{"compound": "hexagonal NbSi2(0001)/cubic C(111), fit 2", "method": "ML-r²SCAN+rVV10 with HSE06 band edges", "remark": "this method failed a lab check", "Ec − EF at the interface [eV]": 4.30}
{"compound": "tetragonal Ti5Se4(100)/orthorhombic YScO3(110)", "method": "ML-r²SCAN+rVV10 with HSE06 band edges", "remark": "this method failed a lab check", "Ec − EF at the interface [eV]": 2.35}